| formula | symmetry | system | theory | remark | result |
|---|---|---|---|---|---|
| N7H8O2S | P2_1/c, #14 | - | ML-r2SCAN+rVV10 | - | hole mass 10.1 m_e |
| In3Te2 | P-3m1, #164 | pair of In_Te and Te_In antisite defects, charge: 0 | ML-r2SCAN+rVV10 | - | energy to exchange two nearby atoms 1.19 eV |
| amorphous Al2O3–largely disordered CdTc interface | - | - | ML-r²SCAN | a learned potential made the glass | unrelaxed work of separation 1.02 J/m² |
| Tl2CuF6 | P42/mnm | - | ML-r²SCAN | - | formation energy -1.90 eV per atom |
| PrAu3In2 | P-3m1 | - | ML-r²SCAN | without LO-TO splitting | highest zone-center phonon frequency 150 cm⁻¹ |
| BaAg2Se2 | P-3m1, #164 | (10-11)-oriented surface | ML-r²SCAN | - | ionization potential 4.38 eV |
| Ta5Mo3 | P4/mmm | - | ML-r²SCAN | - | bulk modulus 231 GPa |
| Ti4ZnAu7 | I-4m2, #119 | (1 1 2)-oriented surface | ML-r²SCAN | - | surface energy 1.44 J/m² |
| BeSnN2 | Pna2_1, #33 | - | ML-r²SCAN | - | hole mass 1.01 m_e |
| CaSn2(BO3)2 | R-3 | - | ML-HSE06 | - | electronic permittivity 3.58 |
| K4Pr2Se2S5 | P2, #3 | K vacancy defect | ML-DD-RSH-CAM | further charges may be stable; 4f levels left out | transition level above valence band (0/-1) 0.56 eV |
| CaHf2Zr2Cu4Ge6Ru4 | I4mm, #107 | - | ML-r²SCAN | - | bulk modulus 148 GPa |
| ZrFeGe3 | Pbcm, #57 | - | ML-r2SCAN, quasi-harmonic to first order | - | mean linear thermal expansion at 300 K by r2SCAN 12.0 10⁻⁶/K |
| amorphous Si0.93Nb0.07O2.035 | - | - | ML-r2SCAN+rVV10 | a learned potential made the glass | formation energy -2.97 eV/atom |
| SiGe(110) on KMgH3(100) | - | - | ML-r2SCAN+rVV10 with HSE06 band edges | - | valence offset (film less substrate) 1.75 eV |
| CrB2 | P6/mmm, #191 | neutral Cr vacancy defect, μ_Cr at the Cr-rich limit | ML-r²SCAN | - | formation energy 1.42 eV |